Machine-learning estimates, not calculations

* zirconium monotelluride (10-10) [P-6m2] deposited on MgAs4(100) [P41212]: estimated r2SCAN+rVV10 (remark: this method failed a lab check: work of separation) separation work 0.27 J m-2
* Pm-3m Ti3AlC(100) on R-3m NaYS2(0001): estimated r2SCAN+rVV10 (remark: this method failed a lab check: work of separation) separation work 0.53 J m-2
* ceria(110) [Fm-3m] deposited on strontium manganite (110) [Pm-3m]: estimated r2SCAN+rVV10 separation work 1.26 J m-2
* titanium monoselenide (10-10) [P63/mmc] deposited on AgScSe2(10-14) [P-3m1]: estimated r2SCAN+rVV10 (remark: this method failed a lab check: work of separation) separation work 0.59 J m-2
* P63/mmc Re(0001) on P21/c Pd7Se2(001): estimated r2SCAN+rVV10 separation work 3.42 J m-2
* bismuth vanadate (11-1) [C2/c] deposited on Ag2ZnSiS4(010) [Pc]: estimated r2SCAN+rVV10 separation work 0.54 J m-2
* Fm-3m ScSb(100) on P42/mnm MgSb2O6(100): estimated r2SCAN+rVV10 (remark: this method failed a lab check: work of separation) separation work 1.63 J m-2
* TaNi2(001) [I4/mmm] deposited on lead chlorofluoride (001) [P4/nmm]: estimated r2SCAN+rVV10 (remark: this method failed a lab check: work of separation) separation work 0.75 J m-2
* titanium dioxide (112) [I41/amd] deposited on potassium magnesium hydride (110) [Pm-3m]: estimated r2SCAN+rVV10 separation work 1.11 J m-2
* PtCoO2(01-12) [R-3m] deposited on TaRu(101) [P4/mmm]: estimated r2SCAN+rVV10 separation work 3.74 J m-2
* NbRh3(100) [Pm-3m] deposited on AuZn(111) [Pm-3m]: estimated r2SCAN+rVV10 separation work 3.75 J m-2
* SrAu2O4(112) [I41/a] deposited on barium trisulfide (100) [P-421m]: estimated r2SCAN+rVV10 separation work 1.32 J m-2
* Sc(0001) on MgSiN2(100) (β-NaFeO2 structure): estimated r2SCAN+rVV10 (remark: this method failed its lab check) ideal work of separation (W_sep) 2.81 J m-2
* Ba2PdF6(100) [Cmce] deposited on sodium iodide (100) [Fm-3m]: estimated r2SCAN+rVV10 separation work 0.65 J m-2
* P4/mmm PdHg(111) on I4/mcm Cr5B3(001): estimated r2SCAN+rVV10 separation work 3.51 J m-2
* BaHfN2(001) [P4/nmm] deposited on Sr2In2O5(100) [Ima2]: estimated r2SCAN+rVV10 separation work 2.05 J m-2
* tin diselenide (0001) [P-3m1] deposited on sodium yttrium sulfide (0001) [R-3m]: estimated r2SCAN+rVV10 separation work 0.4 J m-2
* zinc tin phosphide (100) [I-42d] deposited on BaHfN2(001) [P4/nmm]: estimated r2SCAN+rVV10 separation work 1.05 J m-2
* Pnnm FeAs2(010) on Fm-3m MgO(100): estimated r2SCAN+rVV10 separation work 0.47 J m-2
* P6422 TaSi2(10-11) on P63/mmc NiSb(0001): estimated r2SCAN+rVV10 separation work 3.5 J m-2
* PdCoO2(01-15) [R-3m] deposited on BaAgSb(0001) [P63/mmc]: estimated r2SCAN+rVV10 (remark: this method failed a lab check: work of separation) separation work 1.44 J m-2
* CuAu(101)/corundum-structured alumina(11−20) interface: estimated r2SCAN+rVV10 (remark: this method failed a lab check: a work of adhesion's change between two substrates) ideal work of separation (W_sep) 1.23 J m-2
* Sb2Te2Se(0001) [R-3m] deposited on aluminum niobate (001) [C2/m]: estimated r2SCAN+rVV10 separation work 0.26 J m-2
* Fm-3m TmN(100) on C2/c Ta2O5(110): estimated r2SCAN+rVV10 separation work 1.28 J m-2